# Values estimated by a neural network for possibly hypothetical materials (not simulated directly)

Q: What does ML-r2SCAN give for the AgAu2O4 (112) surface [I41/a, no. 88]?
A: The surface formation energy is 1.14 J m⁻².

Q: What does ML-r2SCAN+rVV10 give for the (211) surface of TlAgI2 [I4/mcm]?
A: The surface formation energy is 0.28 J m⁻².

Task: estimate the ML-r2SCAN result for the Lu3FePd3 (01-12) surface [R32, no. 155].
Answer: surface formation energy 1.36 J m⁻²

Task: estimate the ML-r2SCAN result for the La6As2S (101) surface [C2/m, no. 12].
Answer: surface formation energy 0.73 J m⁻²